crystal & symmetry & method & remark & predicted band gap [eV] \\
\hline
RbPrNb2O7 & Imma & ML-r2SCAN+rVV10 & 4f levels left out & 2.46 \\
intermetallic Zr$_{4}$MnCu & I422 & ML-DFT-r2SCAN & - & 0.00 \\
Sn$_{7}$Te$_{12}$ (tin telluride) & R$\bar{3}$ & ML-r2SCAN+U & - & 0.00 \\
Be7In8Ge2Ir & R3 & ML-DFT-r2SCAN & - & 0.00 \\
intermetallic ZrPtGa$_{2}$ & Cmcm & ML-DFT-r2SCAN & - & 0.00 \\
VRhP2 & Pmc21 & ML-DFT-r2SCAN & - & 0.00 \\
YIrSn2 & Pmmn & ML-DFT-r2SCAN & - & 0.00 \\
InCu$_{5}$Ni$_{3}$Se$_{10}$ (indium copper nickel selenide) & Cm & ML-r2SCAN+rVV10 & - & 0.00 \\
intermetallic Ba$_{3}$Pt$_{6}$Al$_{2}$ & Im$\bar{3}$m & ML-DFT-r2SCAN & - & 0.00 \\
Ge₆IrNbO₁₆ & C2/m & ML-r2SCAN+U & - & 1.16 \\
Ge(SeO4)2 & C2/c & ML-r2SCAN+rVV10 & - & 3.51 \\
K$_{2}$Nb$_{2}$O$_{5}$ (potassium niobium oxide) & P4$_{2}$/mmc & ML-r2SCAN+U & - & 0.00 \\